Estimates from a network trained on simulations for materials that may not exist (not first-principles results).

Within ML-r2SCAN meta-GGA, Rb2Na2SrIn3GaH6 [P-1] is found to have a bulk modulus K of 16 GPa. PtRhTe4 [P2/m] was studied in ML-DFT-LDA, where its bulk modulus K equals 72 GPa. Within ML-r2SCAN meta-GGA, NaLuTe2 [P-3m1] is found to have a bulk modulus K of 33 GPa. CoAl2I3O12 [C2, No. 5] was studied in ML-r2SCAN meta-GGA, where its bulk modulus K equals 51 GPa. the In-Hg compound InHg5 [Immm, No. 71] was studied in ML-r2SCAN meta-GGA, where its bulk modulus K equals 30 GPa. Within ML-r2SCAN+rVV10, CsPHS3 [Cm, No. 8] is found to have a bulk modulus K of 15 GPa. Within ML-r2SCAN meta-GGA, the Sr-Cu-Ni compound Sr18Cu5Ni10 [Cm, No. 8] is found to have a bulk modulus K of 24 GPa. Ba2V6InSi [R-3m] was studied in ML-r2SCAN meta-GGA, where its bulk modulus K equals 57 GPa. the silver cadmium gallium telluride AgCdGaTe3 [I-42d, No. 122] was studied in ML-r2SCAN+rVV10, where its bulk modulus K equals 46 GPa. Within ML-r2SCAN meta-GGA, BaFeO2 [P4/mcc] is found to have a bulk modulus K of 102 GPa. Within ML-r2SCAN meta-GGA, Sc2AsSbC [P4/mmm, No. 123] is found to have a bulk modulus K of 99 GPa. Within ML-r2SCAN meta-GGA, the scandium titanium carbide Sc10Ti13C27 [Cm, No. 8] is found to have a bulk modulus K of 194 GPa. Within ML-r2SCAN+rVV10, H15C18N5O2 [Ibam, No. 72] is found to have a bulk modulus K of 15 GPa. Within ML-r2SCAN+U+rVV10, Cu2NiMnO4 [P21/c] is found to have a bulk modulus K of 163 GPa. Within ML-r2SCAN+U, the barium cobalt ruthenium oxide BaCo2RuO5 [Cm, No. 8] is found to have a bulk modulus K of 110 GPa. the erbium rhodium silicide Er2RhSi3 [C2221, No. 20] was studied in ML-r2SCAN meta-GGA, where its bulk modulus K equals 118 GPa.